Estimates for ideal, clean interfaces

| compound | functional | remark | work of separation [J m-2] |
|---|---|---|---|
| CoGe2(201) (Cmce) covered by NbN(10-11) (P-6m2) | surrogate r²SCAN+rVV10 | - | 3.4 |
| Fm-3m Th(100) on F-43m NbFeSb(110) | surrogate r²SCAN+rVV10 | this method failed a lab check: work of separation | 3.1 |
| Ir(100) (Fm-3m) covered by ZrPtGe(100) (Pnma) | surrogate r²SCAN+rVV10 | - | 5.6 |
| Ti(0001) (P63/mmc) covered by Pt2Si(101) (I4/mmm) | surrogate r²SCAN+rVV10 | - | 4.3 |
| RuO2(100) (P42/mnm) covered by BaMoO3(111) (Pm-3m) | surrogate r²SCAN+rVV10 | - | 3.6 |
| Pt3Sn(111)–Si-ended RuSi(111) interface | surrogate r²SCAN+rVV10 | this method has passed no lab check, and failed one on pairs that react | 3.3 |
| NaInSe2(10-14) (R-3m) covered by NdPt2(110) (Fd-3m) | surrogate r²SCAN+rVV10 | this method failed a lab check: work of separation | 1.4 |
| Co2B(110) (I4/mcm) covered by NiAl(110) (Pm-3m) | surrogate r²SCAN+rVV10 | - | 4.1 |
| Re(10-11) (P63/mmc) covered by Ta2N(10-10) (P-31m) | surrogate r²SCAN+rVV10 | - | 4.8 |
| Pr2O2S(0001) (P-3m1) covered by Ir4Si5(001) (P21/m) | surrogate r²SCAN+rVV10 | this method failed a lab check: work of separation | 1.6 |
| CoSn2(110) (I4/mcm) covered by Rh(110) (Fm-3m) | surrogate r²SCAN+rVV10 | - | 3.7 |
| SrH2(100) (Pnma) covered by Ti2AlN(0001) (P63/mmc) | surrogate r²SCAN+rVV10 | this method failed a lab check: work of separation | 2.2 |
| Cu2ZnSnS4(001) (I-4) covered by LuRh2(100) (Fd-3m) | surrogate r²SCAN+rVV10 | this method failed a lab check: work of separation | 3 |
| Ce(001)–B-ended MgB2(10−14) interface | surrogate r²SCAN+rVV10 | this method has passed no lab check, and failed one on pairs that react | 2.6 |
| Ca2SnO4(010) (Pbam) covered by ScAl3(110) (Pm-3m) | surrogate r²SCAN+rVV10 | this method failed a lab check: work of separation | 3.1 |
| TmTl(100) (Pm-3m) covered by Nb5Si3(100) (I4/mcm) | surrogate r²SCAN+rVV10 | - | 3.1 |
| HoS(100) (Fm-3m) covered by MnGa(001) (P4/mmm) | surrogate r²SCAN+rVV10 | - | 2 |
| P21212 Pd7Se4(100) on R-3 ZnSnF6(01-12) | surrogate r²SCAN+rVV10 | this method failed a lab check: work of separation | 0.6 |
| Na(110)–Pd-ended PdCoO2(0001) interface | surrogate r²SCAN+rVV10 | this method has passed no lab check, and failed one on pairs that react | 1.9 |
| AgMg(110)–diamond-type C(111) interface | surrogate r²SCAN+rVV10 | this method failed its lab check | 1 |
| Pm-3m CoGa(110) on Im-3m Cr(100) | surrogate r²SCAN+rVV10 | - | 3.3 |
| AuSn(10-10) (P63/mmc) covered by CuS2(100) (Pa-3) | surrogate r²SCAN+rVV10 | - | 0.8 |
| Zr3O(10-11) (R-3c) covered by Pd4Se(110) (P-421c) | surrogate r²SCAN+rVV10 | - | 4.7 |
| AlB2(10-11) (P6/mmm) covered by NbAs(101) (I41md) | surrogate r²SCAN+rVV10 | - | 1.9 |